# ML estimates for materials that may not exist (not first-principles results)

Task: estimate the ML-r2SCAN+rVV10 result for Os(0001) in contact with Ti-terminated Ti<sub>2</sub>SnC(0001) (211 MAX type) (remark: this method failed a lab check).
Answer: interface separation energy 5.93 J/m^2

Task: estimate the ML-r2SCAN+rVV10 result for Li(110) in contact with SrMoO<sub>4</sub>(001) (scheelite type) (remark: this method failed a lab check).
Answer: interface separation energy 1.06 J/m^2

Task: estimate the ML-r2SCAN+rVV10 result for Pt<sub>3</sub>Sn(111) in contact with SiC(11−20) (4H structure) (remark: this method failed a lab check).
Answer: interface separation energy 3.04 J/m^2

Q: What does ML-r2SCAN+rVV10 give for Tl(0001) in contact with HfO<sub>2</sub>(001) (tetragonal zirconia structure) (remark: this method failed a lab check)?
A: The interface separation energy is 0.43 J/m^2.

Task: estimate the ML-r2SCAN+rVV10 result for NiAl(110) on TaN(11−20) (ε-TaN structure) (remark: this method failed a lab check).
Answer: interface separation energy 1.99 J/m^2

Q: What does ML-r2SCAN+rVV10 give for Sr(111) in contact with TiAl-terminated Ti<sub>3</sub>AlC(001) (antiperovskite type) (remark: this method failed a lab check)?
A: The interface separation energy is 1.39 J/m^2.

Task: estimate the ML-r2SCAN+rVV10 result for RuAl(110) in contact with Pd<sub>2</sub>Si(11−21) (Fe2P type) (remark: this method failed a lab check).
Answer: interface separation energy 3.56 J/m^2

Task: estimate the ML-r2SCAN+rVV10 result for TiN(001) on Mo-ended SrMoO3(001) (cubic perovskite structure) (remark: this method failed a lab check).
Answer: interface separation energy 2.29 J/m^2

Task: estimate the ML-r2SCAN+rVV10 result for Cr(110) on Sb2O3(100) (valentinite structure) (remark: this method failed a lab check).
Answer: interface separation energy 0.96 J/m^2

Q: What does ML-r2SCAN+rVV10 give for Tl(0001) in contact with ZrSiO<sub>4</sub>(101) (zircon type) (remark: this method failed a lab check)?
A: The interface separation energy is 0.70 J/m^2.

Q: What does ML-r2SCAN+rVV10 give for Sb(0001) in contact with ZrO2-terminated BaZrO<sub>3</sub>(001) (cubic perovskite type) (remark: this method failed a lab check)?
A: The interface separation energy is 0.39 J/m^2.

Q: What does ML-r2SCAN+rVV10 give for Pd(001) in contact with PtSi(210) (MnP type) (remark: this method failed a lab check)?
A: The interface separation energy is 3.68 J/m^2.

Q: What does ML-r2SCAN+rVV10 give for Cd(0001) in contact with Mo-terminated SrMoO<sub>3</sub>(001) (cubic perovskite type) (remark: this method failed a lab check)?
A: The interface separation energy is 1.03 J/m^2.

Q: What does ML-r2SCAN+rVV10 give for CuPd(110) on TaN-ended TaN(10−11) (tungsten carbide structure) (remark: this method failed a lab check)?
A: The interface separation energy is 3.28 J/m^2.

Q: What does ML-r2SCAN+rVV10 give for Bi(0001) on HfC(110) (rock salt structure) (remark: this method failed a lab check)?
A: The interface separation energy is 1.89 J/m^2.

Q: What does ML-r2SCAN+rVV10 give for Ru(0001) in contact with YAlO<sub>3</sub>(001) (orthorhombic perovskite type) (remark: this method failed a lab check)?
A: The interface separation energy is 1.72 J/m^2.

Task: estimate the ML-r2SCAN+rVV10 result for Ag(111) in contact with B-terminated AlB<sub>2</sub>(0001) (aluminium diboride type) (remark: this method failed a lab check).
Answer: interface separation energy 2.24 J/m^2

Q: What does ML-r2SCAN+rVV10 give for Al<sub>3</sub>Sc(111) in contact with Sr-terminated SrHfO<sub>3</sub>(101) (orthorhombic perovskite type) (remark: this method failed a lab check)?
A: The interface separation energy is 1.14 J/m^2.

Q: What does ML-r2SCAN+rVV10 give for Ba(110) in contact with BaWO<sub>4</sub>(001) (scheelite type) (remark: this method failed a lab check)?
A: The interface separation energy is 0.71 J/m^2.

Q: What does ML-r2SCAN+rVV10 give for Sr(111) in contact with Ta<sub>2</sub>Si(101) (CuAl2 type) (remark: this method failed a lab check)?
A: The interface separation energy is 1.99 J/m^2.

Task: estimate the ML-r2SCAN+rVV10 result for Ti(0001) on Nb2C(01−12) (anti-CdI2 structure) (remark: this method failed a lab check).
Answer: interface separation energy 4.34 J/m^2

Task: estimate the ML-r2SCAN+rVV10 result for Pt(001) in contact with MoO<sub>2</sub>(100) (tugarinovite type) (remark: this method failed a lab check).
Answer: interface separation energy 1.90 J/m^2

Q: What does ML-r2SCAN+rVV10 give for Co(0001) in contact with SiO<sub>2</sub>(0001) (quartz structure) (remark: this method failed a lab check)?
A: The interface separation energy is 0.30 J/m^2.

Task: estimate the ML-r2SCAN+rVV10 result for Pt(001) in contact with TaN-terminated TaN(10−11) (tungsten carbide structure) (remark: this method failed a lab check).
Answer: interface separation energy 4.42 J/m^2

Q: What does ML-r2SCAN+rVV10 give for Ni(001) in contact with BaO(001) (rock salt type) (remark: this method failed a lab check)?
A: The interface separation energy is 1.18 J/m^2.

Task: estimate the ML-r2SCAN+rVV10 result for Os(0001) on Ti-ended Ti5Si3(0001) (Mn5Si3 structure) (remark: this method failed a lab check).
Answer: interface separation energy 4.56 J/m^2

Task: estimate the ML-r2SCAN+rVV10 result for Ga(010) in contact with TaC(110) (rock salt type) (remark: this method failed a lab check).
Answer: interface separation energy 3.10 J/m^2

Q: What does ML-r2SCAN+rVV10 give for CuZn(110) in contact with VN(110) (rock salt type) (remark: this method failed a lab check)?
A: The interface separation energy is 2.65 J/m^2.

Task: estimate the ML-r2SCAN+rVV10 result for Mg(0001) on Ta-ended TaN(0001) (tungsten carbide structure) (remark: this method failed a lab check).
Answer: interface separation energy 3.06 J/m^2

Q: What does ML-r2SCAN+rVV10 give for Pd(001) in contact with Ta<sub>2</sub>C(01−11) (anti-CdI2 type) (remark: this method failed a lab check)?
A: The interface separation energy is 4.57 J/m^2.

Q: What does ML-r2SCAN+rVV10 give for Pb(111) on TaB(101) (CrB structure) (remark: this method failed a lab check)?
A: The interface separation energy is 1.87 J/m^2.

Q: What does ML-r2SCAN+rVV10 give for CuPd(110) in contact with B-terminated ScB<sub>2</sub>(11−21) (aluminium diboride type) (remark: this method failed a lab check)?
A: The interface separation energy is 3.92 J/m^2.